Machine-learning estimates, not calculations

At the estimated HSE06 level, substitutional silicon on the hafnium sublattice beside scandium substituting for hafnium in o-HfO2 [Pca21] shows a binding energy for all-neutral constituents of 0.62 eV.
According to ML-estimated HSE06, one Fe atom in place of a host Zn atom immediately neighbouring the Zn_i defect in B4 ZnO has a binding energy (positive if they attract) (Fe_Zn(0) + Zn_i(+2) → Fe_Zn–Zn_i(+2)) of 0.76 eV.
According to ML-estimated HSE06, the nearest-neighbour pair of the Y_Sr substitutional defect and substitutional Ga on the Sr site in tetragonal SrTiO3 has a binding energy (attraction positive) for Ga_Sr(+1) + Y_Sr(+1) → Ga_Sr–Y_Sr(+2) of -0.07 eV.
According to ML-predicted HSE06, Ag on Ca's site next to Re on Ca's site in CaF2 [Fm-3m] has a binding energy (positive if they attract) (between neutral defects) of 5.01 eV.